Q: What does ML-r²SCAN with HSE06 band edges give for silicon on the nitrogen site in Y3GaN4 in Pm, no. 6 (remark: further charges may be stable)?
A: The E_CBM - E(+1/0) is 0.83 eV.

Q: What does ML-r2SCAN meta-GGA give for Ir3MnPu2 in R-3m, no. 166?
A: The density of states at the Fermi level is 1.10 per eV per atom.

Task: estimate the ML-r2SCAN meta-GGA result for NbV3Ir24Pt3Rh in P4/mmm.
Answer: spin polarization P of the electric current 0 %

Q: What does ML-r2SCAN meta-GGA give for LaAgC in C2/m?
A: The energy of cohesion is 5.17 eV/atom.